Surrogate-model predictions

compound  space group  system  method  remark  result
zinc-blende GaP  -  Cl_P-Cu_i pair  surrogate HSE06  shallow levels aren't counted  transition level above valence band (+3/+1) 0.86 eV
zinc-blende CdTe  F-43m  N at an interstitial site next to Ti occupying one Cd site  estimated HSE06  shallow levels aren't counted  ε(+1/0) referenced to the valence band edge 1.22 eV
monoclinic HfO2  P21/c  Li interstitial adjacent to C at an interstitial site  ML-predicted HSE06  shallow levels aren't counted  thermodynamic -1/-2 level above the valence band 4.94 eV
c-Si  -  extra Cr atom between lattice sites and the Na_i defect side by side  ML-estimated HSE06  shallow levels aren't counted  transition level for +2/+1 relative to the VBM 0.66 eV
wurtzite BeO  -  substitutional Ga on the Be site as a nearest neighbour of the O vacancy  estimated HSE06  shallow levels aren't counted  transition level above valence band (+3/+1) 2.17 eV
wurtzite GaN  P63mc  Na occupying one Ga site paired with La at a site normally held by Ga at nearest-neighbour distance  surrogate HSE06  shallow levels aren't counted  -1/-2 level relative to the VBM 1.33 eV
zinc-blende GaAs  -  I_As-Sn_Ga pair  ML-estimated HSE06  shallow levels aren't counted  +1/0 level relative to the VBM 1.31 eV
β-Ga2O3  -  nearest-neighbour pair of one Na atom in place of a host Ga atom and a vacancy left by a missing Ga atom  ML-estimated HSE06  shallow levels aren't counted  0/-1 level relative to the VBM 1.74 eV